crystal  space group  functional  remark  result
GaN with an a-Be0.9Er0.1O1.05 overlayer  -  ML-r2SCAN with hybrid band edges  a learned potential made the glass; this method failed a lab check; 4f levels left out  band offset CBM(Be0.9Er0.1O1.05) − CBM(GaN) 2.75 eV
Li2PuBr2Cl4  C2/m, monoclinic  ML-r2SCAN+rVV10  -  electron band mass 18.3 m₀